Estimated by a model fitted to DFT

formula	method	remark	work of separation [J/m²]
film of NbIr3(110) on Mo(111)	estimated r2SCAN+rVV10	-	5.98
Pnma Ir3Si4(100) on P21/c Pd7Se2(001)	estimated r2SCAN+rVV10	-	3.69
Fm-3m Ag(110) on F-43m ScPdSb(110)	estimated r2SCAN+rVV10	this method failed a lab check: work of separation	1.75
Fd-3m Ge(100) on Pnma BaH2(001)	estimated r2SCAN+rVV10	-	1.35
film of HfW2(110) on TlBr(110)	estimated r2SCAN+rVV10	this method failed a lab check: work of separation	1.63
Fm-3m Rh(100) on Fm-3m ZrC(100)	estimated r2SCAN+rVV10	-	3.56
P63/mmc Cd(0001) on Pnnm CuSe2(101)	estimated r2SCAN+rVV10	-	0.76
film of Mo3B2(100) on TaN(10-10) [P-62m]	estimated r2SCAN+rVV10	-	4.49
film of NbSe2(0001) on NbIr(100)	estimated r2SCAN+rVV10	-	2.84
film of InSb(100) on RbO(011)	estimated r2SCAN+rVV10	-	0.34
film of Bi2Al4O9(010) on Sr3V2O8(01-12)	estimated r2SCAN+rVV10	-	0.75
film of AlN(11-20) on BiO2(100)	estimated r2SCAN+rVV10	-	1.74